Properties predicted by machine learning for known or invented materials.

We ran ML-r2SCAN+rVV10 on the NiAl(110)/AlN(11−20) interface (remark: this method failed a lab check) and found that its reversible work per unit area to separate the interface into two free surfaces is 1.9 J/m².
When a-HfO2–La2O3–GeO2 (69.5 mol% HfO2, 19.8 mol% La2O3, 10.8 mol% GeO2) is calculated with ML-r2SCAN+rVV10 (remark: a learned potential made the glass), the ΔE_form is -3.6 eV per atom.
When Sn53Hf16As31 amorphous alloy (at.%) is calculated with ML-r²SCAN (remark: a learned potential made the glass), the static relative permittivity is 24.
When ThRh2Zn [P4/mmm, no. 123] is calculated with ML-r²SCAN, the predicted E_g is 0.0 eV.
When Be on Al's site in MgAl2SiN4 [I-42m] is calculated with ML-HSE (remark: further charges may be stable), the (0/-) level relative to the valence band maximum is 1.0 eV.
We ran ML-r2SCAN+rVV10 with HSE06 band edges on Ru(0001)/single-layer BiOBr (remark: this method failed a lab check) and found that its n-SBH is -0.5 eV.
We ran ML-r2SCAN with HSE06 band edges on the Pt_Ca defect in CaZn3O4 [Cm, no. 8] (remark: further charges may be stable) and found that its (0/-) level relative to the valence band maximum is 2.8 eV.
We ran ML-r2SCAN+rVV10 on Pd2SnBi [P1, no. 1] and found that its Drude plasma energy ħΩ_p is 3.9 eV.